A fitted model's guesses for real and hypothetical materials (not simulated directly)

Calculations on K2Y2TlH6RhO10 (P-1) with ML-r²SCAN yield an effective mass of a hole (m*_h) of 12.1 m0.